Sr19Th3Hg3P4Pt2 (10-10) [P63/mmc, #194]; ML-r²SCAN; vacuum work function: 2.67 eV